These calculated values have been blurred a little, so none is exact.

Note that the approximate dielectric-dependent hybrid with spin–orbit coupling valence-band offset (CaZrO3 minus Ba0.5Sr0.5Sn0.75Ge0.25O3) for CaZrO3/Ba0.5Sr0.5Sn0.75Ge0.25O3 on CaZrO3(001) is about -0.04 eV.
The predicted valence-band offset (In0.3125Al0.6875As minus In0.8125Ga0.1875P) for the In0.3125Al0.6875As/In0.8125Ga0.1875P heterojunction on InP(110), using approximate HSE06 with spin–orbit coupling, is -0.1 eV.
In the case of In0.5625Ga0.4375As0.1875Sb0.8125/InAs0.5625Sb0.4375 on In0.375Ga0.625Sb(001) (remark: a layer has next to no gap), the valence-band offset (In0.5625Ga0.4375As0.1875Sb0.8125 minus InAs0.5625Sb0.4375) from approximate HSE06 with spin–orbit coupling is about 0.3 eV.
If you need the valence-band offset (GaAs minus AlAs0.875Sb0.125) for the GaAs/AlAs0.875Sb0.125 heterojunction on AlAs0.875Sb0.125(001), approximate HSE06 with spin–orbit coupling gives about 0.48 eV.
The short answer is that the approximate HSE06 with spin–orbit coupling valence-band offset (Zn0.4375Cd0.5625S minus ZnSe) for Zn0.4375Cd0.5625S/ZnSe on GaAs(001) is about -0.6 eV.
For reference, the approximate dielectric-dependent hybrid with spin–orbit coupling valence-band offset (SrTiO3 minus Ba0.5Sr0.5TiO3) for the SrTiO3/Ba0.5Sr0.5TiO3 heterojunction on KTaO3(001) is 0.0 eV.
For the valence-band offset (Hg0.375Mg0.625S0.8125Te0.1875 minus Hg0.125Cd0.875S) of Hg0.375Mg0.625S0.8125Te0.1875/Hg0.125Cd0.875S on InP(001), approximate HSE06 with spin–orbit coupling yields 0.2 eV.
According to approximate HSE06 with spin–orbit coupling, the valence-band offset (AlN minus Al0.75Ga0.25N) for the AlN/Al0.75Ga0.25N heterojunction on GaN(0001) (remark: this method failed a lab check: barrier for holes) equals about -0.3 eV.
